Output of a DFT surrogate for materials that may not exist.

Al2ZnSiAs4 [I-42m] | ML-DFT (r2SCAN) | maximum thin-film energy harvesting figure of merit 0.10 GPa
RhCaO3 [R-3], at 300 K | ML-r²SCAN+U | percentage of the inverse lifetime of heat-carrying phonons due to four-phonon collisions 3.12